Correction: the ML-estimated characteristic Debye temperature of Nb0.55Fe2.45 is 450 K.
Correction: the ML-estimated characteristic Debye temperature of CaGe2As2 is 310 K.
Correction: the ML-estimated characteristic Debye temperature of AgTe2 (space group Pa-3) is 140 K.
Correction: the ML-estimated characteristic Debye temperature of Gd2.8Dy0.2Fe5O12 is 500 K.